| crystal | functional | remark | barrier height Φ_Bn [eV] |
|---|---|---|---|
| ZrB2/AlGaAs2(110) interface | ML-r2SCAN with HSE06 band edges | this method failed a lab check | 0.72 |
| Zr2Pd/Si(100) interface, with interfacial Er | ML-r2SCAN with HSE06 band edges | this method failed a lab check; 4f levels left out | 0.24 |
| Pt7Cu on Ge(111) | ML-r2SCAN with HSE06 band edges | this method failed a lab check | 0.71 |
| YIr on diamond(110) | ML-r2SCAN with HSE06 band edges | this method failed a lab check | 4.26 |
| La3Se4/AlN(0001) interface | ML-r2SCAN with HSE06 band edges | this method failed a lab check | 1.15 |
| RhGe/Si(111) interface | ML-r2SCAN with HSE06 band edges | this method failed a lab check | 0.60 |
| Pt3Sn/α-Ga2O3(0001) interface | ML-r2SCAN with HSE06 band edges | this method failed a lab check | 1.47 |
| MoNi3 on 6H-SiC(0001) | ML-r2SCAN with HSE06 band edges | this method failed a lab check | 1.27 |
| ReO3 on CdS(000-1) | ML-r2SCAN with HSE06 band edges | this method failed a lab check | 1.29 |
| Sc5Si3/InGaAs2(001) interface | ML-r2SCAN with HSE06 band edges | this method failed a lab check | -0.24 |
| Ta5B6/O-terminated diamond(111) interface | ML-r2SCAN with HSE06 band edges | this method failed a lab check | 3.57 |
| ZrZn2 on Ge(001) | ML-r2SCAN with HSE06 band edges | this method failed a lab check | 0.42 |